A fitted model's guesses for materials that may not exist (not simulated directly)

[ML-r²SCAN+rVV10] cesium magnesium zinc phosphide CsMgZn3P3 (#25), absolute temperature 300 K: κ_L (isotopically pure) = 2.19 W/mK
[ML-r2SCAN meta-GGA] SrHPO4 (#1): static dielectric constant ε_0 = 7.7